1. orthorhombic La1 Mg1 Zn10(1 1 0) surface [Pmmm]: ML-r²SCAN electron work function 3.96 eV
2. Fe(110) on YF3(010) (β-YF3 structure): ML-r²SCAN+rVV10 with HSE06 band edges n-type Schottky barrier 3.59 eV
3. amorphous zirconium aluminum oxynitride (Zr0.61Al0.39O1.404N0.267): ML-r²SCAN+rVV10 (remark: a learned potential made the glass) material density 4.77 g/cm3
4. Na3ErBr6 [P21/c]: ML-r²SCAN+rVV10 effective hole mass 3.3 m_0